Task: estimate the ML-r²SCAN+rVV10 result for bilayer Cd(OH)2 (remark: this method failed a lab check).
Answer: work of separation W_sep 0.549 J m⁻²

Task: estimate the ML-r²SCAN+rVV10 result for bilayer Zn2Al2Te5 (remark: this method failed a lab check).
Answer: work of separation W_sep 0.265 J m⁻²

Task: estimate the ML-r²SCAN+rVV10 result for BL HfF4 (remark: this method failed a lab check).
Answer: work of separation W_sep 0.476 J m⁻²

Task: estimate the ML-r²SCAN+rVV10 result for BL YCBr (remark: this method failed a lab check).
Answer: work of separation W_sep 0.226 J m⁻²

Q: What does ML-r²SCAN+rVV10 give for BL RbSe (remark: this method failed a lab check)?
A: The work of separation W_sep is 0.257 J m⁻².

Q: What does ML-r²SCAN+rVV10 give for BL ZrMg2Te3 (remark: this method failed a lab check)?
A: The work of separation W_sep is 0.351 J m⁻².

Q: What does ML-r²SCAN+rVV10 give for BL BiBr3 (remark: this method failed a lab check)?
A: The work of separation W_sep is 0.179 J m⁻².

Q: What does ML-r²SCAN+rVV10 give for BL TaSe3 (remark: this method failed a lab check)?
A: The work of separation W_sep is 0.381 J m⁻².

Q: What does ML-r²SCAN+rVV10 give for BL Pd2AsSe2 (remark: this method failed a lab check)?
A: The work of separation W_sep is 0.506 J m⁻².

Q: What does ML-r²SCAN+rVV10 give for BL Cu2Cl(ONa)3 (remark: this method failed a lab check)?
A: The work of separation W_sep is 0.373 J m⁻².

Q: What does ML-r²SCAN+rVV10 give for BL SiSe2Te6 (remark: this method failed a lab check)?
A: The work of separation W_sep is 0.324 J m⁻².

Q: What does ML-r²SCAN+rVV10 give for BL HfZrSe4 (remark: this method failed a lab check)?
A: The work of separation W_sep is 0.285 J m⁻².

Q: What does ML-r²SCAN+rVV10 give for BL LaI2 (remark: this method failed a lab check)?
A: The work of separation W_sep is 0.211 J m⁻².

Q: What does ML-r²SCAN+rVV10 give for BL ScPS4 (remark: this method failed a lab check)?
A: The work of separation W_sep is 0.229 J m⁻².

Task: estimate the ML-r²SCAN+rVV10 result for BL As2SeO6 (remark: this method failed a lab check).
Answer: work of separation W_sep 0.372 J m⁻²

Task: estimate the ML-r²SCAN+rVV10 result for BL SeO2 (remark: this method failed a lab check).
Answer: work of separation W_sep 0.340 J m⁻²

Task: estimate the ML-r²SCAN+rVV10 result for BL TaCrTe3 (remark: this method failed a lab check).
Answer: work of separation W_sep 0.334 J m⁻²

Q: What does ML-r²SCAN+rVV10 give for bilayer V2Te2O7F2 (remark: this method failed a lab check)?
A: The work of separation W_sep is 0.795 J m⁻².

Q: What does ML-r²SCAN+rVV10 give for bilayer NbFeTe3 (remark: this method failed a lab check)?
A: The work of separation W_sep is 0.336 J m⁻².

Task: estimate the ML-r²SCAN+rVV10 result for bilayer VCl2 (remark: this method failed a lab check).
Answer: work of separation W_sep 0.203 J m⁻²

Task: estimate the ML-r²SCAN+rVV10 result for BL InOI (remark: this method failed a lab check).
Answer: work of separation W_sep 0.227 J m⁻²

Q: What does ML-r²SCAN+rVV10 give for BL InTeI (remark: this method failed a lab check)?
A: The work of separation W_sep is 0.197 J m⁻².

Q: What does ML-r²SCAN+rVV10 give for BL WI3 (remark: this method failed a lab check)?
A: The work of separation W_sep is 0.229 J m⁻².

Q: What does ML-r²SCAN+rVV10 give for BL Ca2FeO3Br (remark: this method failed a lab check)?
A: The work of separation W_sep is 0.308 J m⁻².

Task: estimate the ML-r²SCAN+rVV10 result for BL ZrTe5 (remark: this method failed a lab check).
Answer: work of separation W_sep 0.270 J m⁻²

Q: What does ML-r²SCAN+rVV10 give for BL LuTeBr (remark: this method failed a lab check)?
A: The work of separation W_sep is 0.225 J m⁻².

Q: What does ML-r²SCAN+rVV10 give for BL Ti5P2S4 (remark: this method failed a lab check)?
A: The work of separation W_sep is 0.396 J m⁻².

Task: estimate the ML-r²SCAN+rVV10 result for BL RhBr3 (remark: this method failed a lab check).
Answer: work of separation W_sep 0.227 J m⁻²

Q: What does ML-r²SCAN+rVV10 give for BL VPSe3 (remark: this method failed a lab check)?
A: The work of separation W_sep is 0.281 J m⁻².

Q: What does ML-r²SCAN+rVV10 give for BL Sb2SeS2 (remark: this method failed a lab check)?
A: The work of separation W_sep is 0.287 J m⁻².

Q: What does ML-r²SCAN+rVV10 give for BL CrOBr (remark: this method failed a lab check)?
A: The work of separation W_sep is 0.251 J m⁻².

Q: What does ML-r²SCAN+rVV10 give for BL MnAs2Te4 (remark: this method failed a lab check)?
A: The work of separation W_sep is 0.332 J m⁻².